According to ML-HSE06+SOC, In0.125Al0.5625Ga0.3125N/InGaN (In content 18.75%) grown on GaN(0001) (remark: this method failed a lab check) has a valence band lineup (In0.125Al0.5625Ga0.3125N measured from In0.1875Ga0.8125N) of -0.45 eV. At the ML-r²SCAN+rVV10 level, Si2N2O(110) with a CuZn(110) overlayer (remark: this method failed a lab check) shows an ideal work of separation of 1.58 J/m². At the ML-r²SCAN+rVV10 level, YAsSe3 (No. 11) shows a formation energy per atom of -1.11 eV/atom. At the ML-r²SCAN level, the (331) surface of ZnO (Fm-3m) shows a VBM depth below vacuum of 5.49 eV. According to ML-r²SCAN+rVV10, glassy GeAsS (atomic ratio Ge:As:S = 30:23:47) (remark: a learned potential made the glass) has an energy of formation ΔEf of -0.14 eV/atom. According to ML-r²SCAN, Ti2Ge3N3(11-22) (No. 194) has a workfunction of 4.22 eV. According to ML-r²SCAN, BaSr2Bi8Rh (No. 147) has a Drude plasma energy ħΩ_p of 3.10 eV. At the ML-r²SCAN level, RbBa3Os2O9 (P63/mmc) shows a bulk modulus K of 77 GPa. According to ML-r²SCAN+rVV10, RbPdAsS4 (No. 140) has an effective hole mass of 2.42 m₀. According to ML-r²SCAN+rVV10, Fm-3m K2PdCl6(111) on Fddd TiSi2(001) (remark: this method failed a lab check) has an ideal work of separation of 1.63 J/m². According to ML-r²SCAN+rVV10 with HSE06 band edges, Ibam Ba2ZnBi2(010) on Fm-3m Na2S(111) has a valence band lineup (Ba2ZnBi2 measured from Na2S) of 2.88 eV. At the ML-r²SCAN level, Tl2SrCl2F2 (No. 139) shows a me* of 0.52 m₀. At the ML-HSE level, CdGa3BiCl12 (No. 176) shows an estimated Eg of 3.99 eV. At the ML-r²SCAN level, La3ZnGaS7 (No. 5) shows a formation energy per atom of -1.89 eV/atom. According to ML-r²SCAN+rVV10 with HSE06 band edges, Al(100) on top of triclinic HfZrO4(110) [baddeleyite (110)], coincidence cell 4 (remark: this method failed a lab check) has a φBn of 1.02 eV. According to ML-r²SCAN+rVV10 with HSE06 band edges, the Au(100)–monolayer HfS2 interface (remark: this method failed a lab check) has a φBn of 0.33 eV.